Machine-learning estimates, not calculations

Task: estimate the surrogate DFT-HSE06 result for Zn on Al's site next to interstitial H in theta-Al2O3 (C2/m).
Answer: binding energy E<sub>b</sub> for E<sub>F</sub> at the CBM (energy released on pairing) -0.4 eV

Task: estimate the ML-DFT-HSE06 result for Cl<sub>C</sub>–S<sub>C</sub> in 4H-SiC.
Answer: binding energy E<sub>b</sub> for E<sub>F</sub> at the VBM (energy released on pairing) -2.42 eV

Q: What does estimated DFT-HSE06 give for Sr<sub>Al</sub>–K<sub>i</sub> in zincblende AlAs (F-43m, cubic)?
A: The binding energy E<sub>b</sub> for (Sr<sub>Al</sub>-K<sub>i</sub>)<sup>0</sup> from Sr<sub>Al</sub><sup>1-</sup> + K<sub>i</sub><sup>1+</sup> (energy released on pairing) is 0.6 eV.

Task: estimate the ML-DFT-HSE06 result for Cu<sub>Sc</sub>–S<sub>O</sub> in C-type Sc<sub>2</sub>O<sub>3</sub> (remark: shallow levels aren't counted).
Answer: (2-/1-) level's depth below the conduction band minimum 2.47 eV

Q: What does ML-DFT-HSE06 give for a complex of a calcium substitutional on silicon and a vanadium interstitial in β-Si<sub>3</sub>N<sub>4</sub> (remark: shallow levels aren't counted)?
A: The (0/1+) level's depth below the conduction band minimum is 4.82 eV.

Q: What does ML-estimated DFT-HSE06 give for a complex of a hafnium substitutional on gallium and a vanadium interstitial in beta-Ga<sub>2</sub>O<sub>3</sub>?
A: The binding energy E<sub>b</sub> for (Hf<sub>Ga</sub>-vanadium<sub>i</sub>)<sup>1+</sup> from Hf<sub>Ga</sub><sup>1+</sup> + vanadium<sub>i</sub><sup>0</sup> (energy released on pairing) is 0.13 eV.

Q: What does estimated DFT-HSE06 give for Mn<sub>Ga</sub>–V<sub>In</sub> in monoclinic indium gallium zinc oxide (InGaZnO<sub>4</sub>) (P2/m, monoclinic) (an ordered alloy)?
A: The binding energy E<sub>b</sub> for (Mn<sub>Ga</sub>-V<sub>In</sub>)<sup>2+</sup> from Mn<sub>Ga</sub><sup>2+</sup> + V<sub>In</sub><sup>0</sup> (energy released on pairing) is 0.23 eV.

Task: estimate the surrogate DFT-HSE06 result for Mn<sub>Al</sub>–Nb<sub>Al</sub> in w-AlN.
Answer: binding energy E<sub>b</sub> for (Mn<sub>Al</sub>-Nb<sub>Al</sub>)<sup>1-</sup> from Mn<sub>Al</sub><sup>1-</sup> + Nb<sub>Al</sub><sup>0</sup> (energy released on pairing) 0.4 eV

Task: estimate the surrogate DFT-HSE06 result for F<sub>O</sub>–Hf<sub>i</sub> in monoclinic ordered Hf<sub>0.5</sub>Zr<sub>0.5</sub>O<sub>2</sub> (Pc, monoclinic) (an ordered alloy).
Answer: binding energy E<sub>b</sub> for E<sub>F</sub> at the CBM (energy released on pairing) 1.05 eV

Task: estimate the ML-predicted DFT-HSE06 result for Ca<sub>B</sub>–Cl<sub>i</sub> in h-BN.
Answer: binding energy E<sub>b</sub> for (Ca<sub>B</sub>-Cl<sub>i</sub>)<sup>2+</sup> from Ca<sub>B</sub><sup>1+</sup> + Cl<sub>i</sub><sup>1+</sup> (energy released on pairing) 0.76 eV

Task: estimate the estimated DFT-HSE06 result for Ag on Si's site next to N on Si's site in diamond cubic Si (Fd-3m).
Answer: binding energy E<sub>b</sub> for (Ag<sub>Si</sub>-N<sub>Si</sub>)<sup>1-</sup> from Ag<sub>Si</sub><sup>1-</sup> + N<sub>Si</sub><sup>0</sup> (energy released on pairing) 2 eV

Task: estimate the estimated DFT-HSE06 result for La on Zr's site next to interstitial Cl in monoclinic ZrO2 (P21/c).
Answer: binding energy E<sub>b</sub> for neutral pair from neutral constituents (energy released on pairing) 2.37 eV

Q: What does ML-predicted DFT-HSE06 give for P<sub>N</sub>–C<sub>i</sub> in wurtzite GaN (remark: shallow levels aren't counted)?
A: The (0/1+) level's depth below the conduction band minimum is 1.25 eV.

Q: What does ML-DFT-HSE06 give for Si<sub>Hf</sub>–Li<sub>i</sub> in baddeleyite-type HfO<sub>2</sub>?
A: The binding energy E<sub>b</sub> for (Si<sub>Hf</sub>-Li<sub>i</sub>)<sup>1-</sup> from Si<sub>Hf</sub><sup>2-</sup> + Li<sub>i</sub><sup>1+</sup> (energy released on pairing) is 1.45 eV.

Q: What does surrogate DFT-HSE06 give for Be<sub>W</sub>–Ta<sub>W</sub> in 2H-WSe<sub>2</sub> (P6<sub>3</sub>/mmc, hexagonal) (remark: shallow levels aren't counted)?
A: The (1-/0) level relative to the valence band maximum is 0.22 eV.

Q: What does ML-DFT-HSE06 give for S<sub>O</sub>–Zn<sub>Si</sub> in low quartz (SiO<sub>2</sub>)?
A: The binding energy E<sub>b</sub> for (S<sub>O</sub>-Zn<sub>Si</sub>)<sup>2+</sup> from S<sub>O</sub><sup>1+</sup> + Zn<sub>Si</sub><sup>1+</sup> (energy released on pairing) is 5.92 eV.